Output of a DFT surrogate for known or invented materials

Within an ML model of a dielectric-dependent hybrid + spin-orbit coupling, the interface of LaSc₀.₇₅Ga₀.₂₅O₃ with Pb₀.₅Ca₀.₅HfO₃, pseudomorphic on SrZr₀.₅Sn₀.₅O₃(001) (remark: this method failed a lab check) is found to have a valence band discontinuity ΔE_v (positive if higher in the first layer) of -0.97 eV.
Within ML-r²SCAN with HSE06's shift, amorphous Zr10Te78S12 (remark: a learned potential made the glass; this method failed a lab check) is found to have an estimated optical gap E_opt from Tauc extrapolation of 0.62 eV.
The (101̄1) surface plane of Ga₆Fe₂OsRh₁₅ (R3, no. 146) was studied in ML-r²SCAN, where its work function equals 4.64 eV.
Within ML-r²SCAN+rVV10, the (101̄0) surface plane of Ba₃Ca₆Zn₂Ge₂S₁₃ (P3̄m1, no. 164) (from the bulk band edges) is found to have an E_vac − E_VBM of 4.12 eV.
Within ML-r²SCAN+rVV10 with HSE06 band edges, a hexagonal LaZn₅(0001)/cubic BAs(110) Schottky contact (remark: this method failed a lab check) is found to have an n-type Schottky barrier of 1.39 eV.
NiAl(110)/C54-type TiSi₂(010) was studied in ML-r²SCAN+rVV10 (remark: this method failed a lab check), where its interfacial work of separation equals 2.87 J/m².
Within ML-r²SCAN, SrNi3Zn2 (P6/mmm) is found to have a K_0 of 106 GPa.
Within ML-r²SCAN, TiP₂O₇ (P2₁, no. 4) is found to have a high-frequency dielectric constant ε_∞ (r2SCAN) of 3.34.
Within an ML model of the study of a defect (r²SCAN, against HSE06's band edges), a native oxygen interstitial (Oᵢ) in MgO (Fm3̄m, no. 225) (remark: further charges may be stable) is found to have a ΔE_f of the defect at midgap under optimal growth conditions for its formation of 3.91 eV.
Within ML-r²SCAN, a neutral calcium vacancy (V_Ca) in Ca₁₄Hf₃Co₄B₉ (C2/m, no. 12) (Ca-rich growth conditions) is found to have an E_form of 1.20 eV.
The (011̄1) surface plane of SrMg₂O₃ (P3̄m1, no. 164) was studied in ML-r²SCAN, where its surface formation energy equals 0.65 J/m².
amorphous Bi59Pb41 oxide was studied in ML-r²SCAN+rVV10 (remark: a learned potential made the glass), where its mass density (ρ) equals 8.22 g/cm3.
Within ML-r²SCAN on a learned potential's paths, Nb migration by the vacancy mechanism in Nb11Cr5 (Pm-3m) (path: the easiest) is found to have a migration energy ΔE_m of 0.69 eV.
Within ML-r²SCAN, ThMgSc₇BN₁₀ (P1, no. 1) is found to have an average linear thermal expansion coefficient at room temperature of 9.0 ×10⁻⁶ K⁻¹.
VZn9Sb2O15 (Cm) was studied in ML-r²SCAN, with HSE06's ε∞, where its static relative permittivity equals 12.2.
K₄SnO₄ (P2₁/c, no. 14) was studied in ML-r²SCAN, where its average lattice thermal conductivity κ_L at room temperature without isotope scattering (Boltzmann transport equation, r2SCAN) equals 1.08 W/m-K.
A neutral beryllium vacancy (V_Be) in Ag₂BeGeS₄ (Pmn2₁, no. 31) (Be-rich growth conditions) was studied in ML-r²SCAN, where its E_form equals 3.46 eV.
P4/mmm CuAu(001) on P-4m2 AlInAs2(001) [zincblende (100)] was studied in ML-r²SCAN+rVV10 (remark: this method failed a lab check), where its interfacial work of separation equals 1.85 J/m².
Within ML-r²SCAN, the (201) surface plane of Ta₄NbC₄ (C2/m, no. 12) is found to have a surface formation energy of 2.37 J/m².
Ti9Nb3Ga2P3N (C2/m) was studied in ML-r²SCAN, where its ω_p equals 2.31 eV.
The (100) surface plane of Lu₂O₂(CO₃) (Cmcm, no. 63) was studied in ML-r²SCAN, where its surface formation energy equals 0.81 J/m².
Within ML-r²SCAN, quasi-harmonic to first order, Ti₂Nb₆SiB₃Rh₂₄ (P1, no. 1) is found to have an α_V/3 at room temperature (r2SCAN) of 7.6 ×10⁻⁶ K⁻¹.
Within ML-r²SCAN, BaSiGe₃O₉ (P6̄c2, no. 188) is found to have a high-frequency dielectric constant ε_∞ of 3.02.
Within ML-r²SCAN, a neutral nitrogen vacancy (V_N) in Si₂GeN (P6₃/mmc, no. 194) (N-rich growth conditions) is found to have an E_form of 3.97 eV.
K4U3Si4O17 (C2/m) (at 300 K) was studied in ML-r²SCAN, where its lattice thermal conductivity without isotope scattering equals 1.75 W/m-K.
Within ML-HSE, substitutional tungsten on the arsenic site (W_As) in Li₅AsO (Pnma, no. 62) (remark: further charges may be stable) is found to have a (0/+) thermodynamic transition level above the valence band edge of 0.97 eV.
Al on Dy's site in Dy3AlO6 (R-3) (in the growth that favours it most) was studied in ML-r²SCAN with HSE06 band edges (remark: further charges may be stable), where its ΔH_f (E_F = E_VBM + E_g/2) equals 1.67 eV.
CaNiGeN (P4/nmm, no. 129) was studied in ML-r²SCAN, where its K_0 equals 111 GPa.
SrRuSi₂ (P2₁/m, no. 11) was studied in ML-r²SCAN, where its K_0 equals 102 GPa.
The (110) surface plane of K₃La₂BiS₆ (P1̄, no. 2) was studied in ML-r²SCAN, where its E_vac − E_VBM equals 4.87 eV.
The (203̄) surface plane of BaLa₆V₄O₂₀ (P1̄, no. 2) was studied in ML-r²SCAN, where its surface formation energy equals 0.64 J/m².
Within ML-r²SCAN, the (113) surface plane of Y₃ZrSn₃ (C2/m, no. 12) is found to have a work function of 3.78 eV.